Neural-network predictions for possibly hypothetical materials (not simulated directly)

ML-r2SCAN predicts that the (100) surface of La2Co3 [Immm] has a γ<sub>surf</sub> of 0.94 J m-2.